Estimates from a network trained on simulations for possibly hypothetical materials (not simulated directly):

non-crystalline Mn-Sr (16 at.% Sr, balance Mn) by ML-r²SCAN (remark: a learned potential made the glass) -> mean bond length 2.970 Å
AlSiBON glass (18.4 at.% Al, 13.1 at.% Si, 9.4 at.% B, 41.4 at.% O and 17.7 at.% N) by ML-r2SCAN+rVV10 (remark: a learned potential made the glass) -> mean bond length 1.705 Å
non-crystalline Cu-Zr-W (15 at.% Zr and 10 at.% W, balance Cu) by ML-r²SCAN (remark: a learned potential made the glass) -> mean bond length 2.685 Å
lanthanum titanium barium oxide glass (Ti/(La+Ti+Ba) = 0.34, Ba/(La+Ti+Ba) = 0.26) by ML-r2SCAN+rVV10 (remark: a learned potential made the glass) -> mean bond length 2.419 Å
non-crystalline Co-Hf-Mo (24 at.% Hf and 6 at.% Mo, balance Co) by ML-r²SCAN (remark: a learned potential made the glass) -> mean bond length 2.676 Å
Sb-S glass (47 at.% S, balance Sb) by ML-r2SCAN+rVV10 (remark: a learned potential made the glass) -> mean bond length 2.603 Å
Se-Zr-Te-As glass (9 at.% Zr, 8 at.% Te and 6 at.% As, balance Se) by ML-r2SCAN+rVV10 (remark: a learned potential made the glass) -> mean bond length 2.467 Å
gallium tantalum oxide glass (Ta/(Ga+Ta) = 0.34) by ML-r2SCAN+rVV10 (remark: a learned potential made the glass) -> mean bond length 1.918 Å